Estimated by a model fitted to DFT

Task: estimate the ML-estimated r²SCAN+rVV10 result for tetragonal Co₂B(110) on top of tetragonal Sn(101).
Answer: work of separation 3.31 J/m²

Task: estimate the ML-estimated r²SCAN+rVV10 result for fcc Au(111) on top of PuBr3-type DyCl₃(010) (remark: this method failed a lab check: work of separation).
Answer: work of separation 0.37 J/m²

Q: What does ML-estimated r²SCAN+rVV10 give for AlB2-type YSi₂(101̄1) on top of tetragonal TaO₂(100)?
A: The work of separation is 1.09 J/m².

Task: estimate the ML-estimated r²SCAN+rVV10 result for I-4 Cu2ZnSnS4(100) on I41/a CaMoO4(001).
Answer: work of separation 0.44 J/m²